Compound  Space group  Theory  Result
CaYb₃InGe₂Te₁₂  #25  ML-r²SCAN+rVV10  ħω_p 1.67 eV
Sc3AsTe3  P63/m  ML-r²SCAN+rVV10  ħω_p 0.90 eV
Tb₃Be₁₂Ga₄Os₈ intermetallic  #68  ML-r²SCAN+rVV10, from the Fermi surface  average plasma frequency 2.71 eV
CaRhZnIn₂ intermetallic  #119  ML-DFT (r2SCAN)  ħω_p 5.27 eV
Zr2Ga2SiMo9Rh  P3m1  ML-DFT (r2SCAN)  ħω_p 3.20 eV
Sc₃Rh₄Zn intermetallic  #166  ML-DFT (r2SCAN)  ħω_p 4.45 eV
Hf₂Nb₂AgSn₂Rh  #216  ML-DFT (r2SCAN)  ħω_p 1.08 eV
Ca2Ag3Ni4  Fmmm  ML-DFT (r2SCAN)  ħω_p 3.64 eV
Mg7In3Sn  Amm2  ML-DFT (r2SCAN)  ħω_p 5.77 eV
Sr5Ga6Cu3Pd4Cl2  R-3  ML-DFT (r2SCAN)  ħω_p 3.22 eV
La3ScSe2  C2/c  ML-r²SCAN+rVV10  ħω_p 1.94 eV
Sr₃Ga₂Sn₃ intermetallic  #63  ML-DFT (r2SCAN)  ħω_p 2.03 eV
La₃YScTi₃Bi₁₆  #156  ML-DFT (r2SCAN)  ħω_p 2.58 eV
Sc₃Ta₆TiAsC₇  #107  ML-DFT (r2SCAN)  ħω_p 3.39 eV
Ba₃Sc₂₄Sn₁₂GeSe₈  #1  ML-DFT (r2SCAN)  ħω_p 1.39 eV
BaSr12Cu4Ni3  P3m1  ML-DFT (r2SCAN)  ħω_p 1.79 eV